Br1 I3 Mo1 [P1̄]
functional: ML-r²SCAN+U+rVV10
largest local spin moment inside an integration sphere: 1.90 μ_B

C1 Co2 Mg1 Rh1 [P4/mmm]
functional: ML-r2SCAN meta-GGA
largest local spin moment inside an integration sphere: 1.30 μ_B

P1 Ru3 Y2 [R32]
functional: ML-r2SCAN meta-GGA
largest local spin moment inside an integration sphere: 0.42 μ_B

CaMg14CuO16 [Pmmm]
functional: ML-r²SCAN+U
largest local spin moment inside an integration sphere: 0.72 μ_B

Ba1 Mn1 O6 Ra1 W1 [P1̄]
functional: ML-r2SCAN meta-GGA
largest local spin moment inside an integration sphere: 4.19 μ_B

Cr1 Cs1 F4 [Pmna]
functional: ML-r²SCAN+U
largest local spin moment inside an integration sphere: 2.38 μ_B

Sc4Ta4MnGe2 [P4/m]
functional: ML-r2SCAN meta-GGA
largest local spin moment inside an integration sphere: 2.96 μ_B

Li3 Mn2 O6 Sb1 [C2/m]
functional: ML-r²SCAN+U
largest local spin moment inside an integration sphere: 4.19 μ_B

Hf4 Mn3 Zn6 [R3̄m]
functional: ML-r2SCAN meta-GGA
largest local spin moment inside an integration sphere: 3.40 μ_B

Ba4 Fe3 Te12 Y1 [P1̄]
functional: ML-r²SCAN+U
largest local spin moment inside an integration sphere: 3.46 μ_B

As1 Sb1 U1 [P4/nmm]
functional: ML-r2SCAN meta-GGA
largest local spin moment inside an integration sphere: 2.10 μ_B

Co3 Mn1 N4 [I4̄2m]
functional: ML-r2SCAN meta-GGA
largest local spin moment inside an integration sphere: 1.67 μ_B